Machine-learning estimates, not calculations

crystal, method, remark, work of separation [J/m²]
R3m Sb2TeSe2(0001) on R-3c Cr2O3(0001), estimated r2SCAN+rVV10, -, 0.5
P63/mmc Ta3AlC2(0001) on Immm Rb2PtS2(001), estimated r2SCAN+rVV10, this method failed a lab check: work of separation, 0.6
samarium(0001)/Ti8C5(01-12) interface, estimated r2SCAN+rVV10, -, 2.6
platinum(111) on a beryllium aluminate (101) (olivine structure) substrate, estimated r2SCAN+rVV10, this method failed a lab check: a work of adhesion's change between two substrates, 1.4
Hf3Al3C5(0001)/chromium monoboride (010) interface, estimated r2SCAN+rVV10, -, 4.1
magnesium bromide (0001)/hexagonal silicon nitride (0001) interface, estimated r2SCAN+rVV10, -, 0.3
beryllium fluoride (01-11)/InGaP2(100) [zincblende (110)] interface, estimated r2SCAN+rVV10, -, 0.5
Bi2Te2Se(0001)/potassium bromate (11-20) interface, estimated r2SCAN+rVV10, -, 0.2
niobium gallium carbide (0001)/ErMg(110) interface, estimated r2SCAN+rVV10, -, 3.3
platinum(001) on a TiAl-terminated Ti3AlC(111) (antiperovskite structure) substrate, estimated r2SCAN+rVV10, "this method has passed no lab check, and failed one on pairs that react", 6
P63/mmc Co(0001) on Cmcm CsCuO(110), estimated r2SCAN+rVV10, this method failed a lab check: work of separation, 0.5
Pm-3m MgAu(111) on Pm-3m HfRu(111), estimated r2SCAN+rVV10, -, 4.1
Tl(0001) on O-ended PtCoO2(01−11) (delafossite structure), estimated r2SCAN+rVV10, "this method has passed no lab check, and failed one on pairs that react", 1.6
bismuth(01-12)/zinc(0001) interface, estimated r2SCAN+rVV10, -, 0.8
R-3m PdCoO2(01-12) on R-3m B6As(10-11), estimated r2SCAN+rVV10, this method failed a lab check: work of separation, 2.4
tantalum(110) on a cadmium fluoride (110) (fluorite structure) substrate, estimated r2SCAN+rVV10, this method failed a lab check: a work of adhesion's change between two substrates, 2.7
I4/mmm Mn2Au(001) on I41md NbAs(101), estimated r2SCAN+rVV10, -, 3.1
Pm-3m BaZrO3(100) on I4/mcm Ba3TiS5(001), estimated r2SCAN+rVV10, -, 0.9
palladium silicide (10-10)/silicon ditelluride (01-11) interface, estimated r2SCAN+rVV10, -, 1.7
trititanium aluminide (0001)/calcium iodide (0001) interface, estimated r2SCAN+rVV10, this method failed a lab check: work of separation, 0.3
tellurium dioxide (110)/BaMg2P2(0001) interface, estimated r2SCAN+rVV10, -, 1.2
Pna21 MgGeN2(100) on P42/nmc ZrO2(101), estimated r2SCAN+rVV10, -, 2.1
ytterbium(100)/Nb3B2(110) interface, estimated r2SCAN+rVV10, -, 2.8
titanium monoselenide (10-10)/ZrMo2(100) interface, estimated r2SCAN+rVV10, -, 2.6